| Crystal | Space group | System | Functional | Remark | (-/0) acceptor level above the valence band [eV] |
|---|---|---|---|---|---|
| Os2 Si3 | Pbcn, #60 | substitutional Al on the Si site | ML-HSE06 hybrid DFT | further charges may be stable | 0.00 |